Note: every value here is a machine-learned estimate of the named method's result; none was calculated or measured. Some random noise has been added.

With the ML-estimated DFT (r2SCAN) functional, the bulk-to-interface transfer energy (dopant energy at the best interface site minus that in the semiconductor) for a single Sc interstitial at the GdSi2/Ge (111) interface (remark: an idealized interface) works out to -1.75 eV.
[ML-estimated DFT (r2SCAN)] The work of adhesion (energy per area to part the interface into relaxed surfaces, leaving the impurity where the energy is lower) for a film of Au (001) on CuAl2-type W2B (101) with H at 10.5 atoms per nm² at the interface (remark: not checked against measurements) is 1.47 J/m2.
The work of separation (relaxed separated slabs minus the joined interface, per unit area, with the impurity on its preferred side) obtained with ML-estimated DFT (r2SCAN) for the Rh (111)-on-β-NaFeO2-type LiGaO2 (010) interface carrying 8.7 atoms/nm² of Mg (remark: not checked against measurements) is about 2.0 J/m2.
We consider an interstitial Na atom placed at the a-Lu0.8Nb0.2O1.7-on-Ge (100) interface (remark: an idealized interface; a learned potential made the glass), for which the ML-estimated DFT (r2SCAN) dopant segregation energy (best interface site relative to the semiconductor interior, negative if the interface is preferred) is -2.6 eV.
Density functional theory with ML-estimated hybrid DFT (HSE06) puts the association energy (positive = bound) for neutral pair from neutral constituents for interstitial vanadium next to interstitial W in zinc-blende AlAs (F-43m) at 1.7 eV.
With the ML-estimated DFT (r2SCAN) functional, the bulk-to-interface transfer energy (dopant energy at the best interface site minus that in the semiconductor) for an extra Al atom between lattice sites in the interfacial region of YC2/Si (110) (remark: an idealized interface) works out to -2.86 eV.
The table lists the ML-estimated r²SCAN+rVV10 relaxed separation energy per unit area for Os (0001) on monoclinic tungsten trioxide-type WO3 (001) with C impurities at 8.3e14 cm⁻² between them (remark: this method failed a lab check: a work of adhesion's change between two substrates) as about 0.8 J/m2.
The ML-estimated r²SCAN+rVV10 prediction for the relaxed separation work (lower of the values for leaving the impurity on the film or on the substrate) of TiO2 (110) (rutile type) coated with Rh (111), with O at a coverage of 0.83 ML at the boundary (remark: this method failed a lab check: a work of adhesion's change between two substrates) is 0.38 J/m2.
For the complex binding energy (neutral pair from neutral constituents, energy released on pairing) of a pair made of Ta at an interstitial site and Sc at an interstitial site in alpha-gallium nitride, ML-estimated hybrid DFT (HSE06) yields 0.84 eV.
The ML-estimated hybrid DFT (HSE06) binding energy (positive if they attract) (between neutral defects) for Mn on Hf's site next to interstitial O in monoclinic HfO2 (P21/c) is 1.22 eV.
We consider a Pt–F defect pair (Pt_{i}–F_{i}) in Cu2O (Pn-3m, #224), for which the ML-estimated hybrid DFT (HSE06) complex binding energy (neutral pair from neutral constituents, positive means attraction) is 2.00 eV.
When In (101) in contact with TaN-terminated ε-Fe2N-type Ta2N (11-21) across an interface containing 0.91 ML of B (remark: this method has passed no lab check, and failed one on pairs that react) is treated with ML-estimated r²SCAN+rVV10, the separation energy per unit area (after relaxation, impurity kept on the side that minimizes the energy) is about 1.9 J/m2.
With the ML-estimated DFT (r2SCAN) functional, the solute segregation energy (energy with the dopant at its preferred interface site less that with it in the semiconductor) for C on the Si sublattice at the boundary between Si (100) and a film of Pt3In (remark: an idealized interface) works out to -0.63 eV.
This section concerns Agᵢ-Liᵢ in tetragonal SrTiO₃ (I4/mcm), whose complex binding energy (neutral pair from neutral constituents, positive = bound) in ML-estimated hybrid DFT (HSE06) is 0.61 eV.
The ML-estimated hybrid DFT (HSE06) functional places the pairing energy (positive if bound) for neutral pair from neutral constituents for a C atom occupying a Ge lattice site neighboring a Co atom occupying a Si lattice site in zinc-blende GeSi (ordered alloy) at 0.2 eV.
